Calculated results with some random noise added

We ran approximate r2SCAN on the +2 state of the Si interstitial in zinc-blende BAs (remark: In r2SCAN a form with the displaced host atom further from the guest, or the host further rearranged, lies up to 0.8 eV below the lowest compact form) and found that its migration barrier (in all three dimensions) is 1.63 eV. When the Al-on-Ti substitution in the first coordination shell of La occupying one Sr site in tetragonal SrTiO3 is calculated with approximate HSE06 (remark: sensitive to the host's soft mode; the perfect host can distort, which the reference lacks), the transition level above valence band (+2/0) is 0.5 eV. When N in place of one O atom paired with Ta replacing a Hf atom in Hf0.5Zr0.5O2 in hafnia's polar orthorhombic form, with Hf and Zr in alternate (001) planes is calculated with approximate HSE06, the ε(+2/0) referenced to the valence band edge is 1.66 eV. We ran approximate HSE06 on the nearest-neighbour configuration of a single Ge atom replacing Ga and Si on the Ga sublattice in β-Ga2O3 (C2/m) and found that its neutral complex dissociation energy is -0.46 eV. We ran approximate HSE06 on Sr on Zr's site next to interstitial F in monoclinic ZrO2 (remark: Sr_Zr–F_i can rearrange into a lower defect; F_i can rearrange into a lower defect) and found that its binding energy with the Fermi level at the conduction band's bottom is -0.06 eV. When a single Hf atom replacing Al in the first coordination shell of the C-on-Al substitution in α-Al2O3 is calculated with approximate HSE06 (remark: C_Al–Hf_Al(-2) has rearranged away from the named sites; the host may rearrange around C_Al(-3)), the binding energy of the -2 complex is 2.66 eV. When a F_C substitution next to interstitial F in 4H-SiC is calculated with approximate HSE06, the binding energy associated with F_C(+1) + F_i(-1) → F_C–F_i(0) is 2.2 eV. When the Ta_Hf-V_Hf pair, q = -3 in monoclinic HfO2 is calculated with approximate HSE06, the migration barrier (along [0 0 1]) is 3.28 eV. When a nearest-neighbor pair of an O_i interstitial and tin in place of one germanium atom in diamond-cubic Ge is calculated with approximate HSE06, the pair binding energy (Sn_Ge(0) + O_i(0) → Sn_Ge–O_i(0)) is 0.16 eV. When a vacancy of Ga next to interstitial H in zinc-blende GaAs is calculated with approximate HSE06 (remark: v_Ga–H_i can rearrange into a lower defect; v_Ga can rearrange into a lower defect), the charge-neutral pair binding energy is 2.52 eV. We ran approximate r2SCAN on As(Te) diffusing via V(Te) carrying total charge +1 in zinc-blende ZnTe and found that its migration energy (in all three dimensions) is 1.84 eV. We ran approximate HSE06 on diffusing C interstitials [+4] in rock-salt MgO and found that its migration enthalpy (in all three dimensions) is 2.91 eV.